Neural-network predictions for real and hypothetical materials:

[ML-r2SCAN] Pd3Sn on a β-Ga2O3(001) substrate: γ_int = 1.71 J/m2
[ML-r2SCAN with HSE06's shift] amorphous Al–Ti–O (32.6 at.% Al, 6.2 at.% Ti and 61.2 at.% O) (remark: a learned potential made the glass; this method failed a lab check): predicted optical band gap Eg from the Tauc plot = 4.34 eV
[ML-HSE06 with spin–orbit coupling] In0.625Al0.375As0.9375P0.0625/InAs0.125P0.875 on InP(110) (remark: this method failed a lab check): valence band step from InAs0.125P0.875 to In0.625Al0.375As0.9375P0.0625 = 0.18 eV
[ML-r2SCAN] Hf3NiPt2(011) surface [Cmcm]: electron work function = 3.97 eV
[ML-r2SCAN+rVV10] amorphous Ta–Zr–O (19 at.% Ta, 11.2 at.% Zr and 69.8 at.% O) (remark: a learned potential made the glass): Young's modulus = 106 GPa
[ML-r2SCAN] Nd2SnO [Pnma]: bulk modulus B = 66 GPa
[ML-r2SCAN] Ag2PSe3 [C2/m]: ion-clamped dielectric constant = 8.5
[ML-r2SCAN] Ti8MnNb2Cu4Os3(100) surface [P2/m]: electron work function = 4.18 eV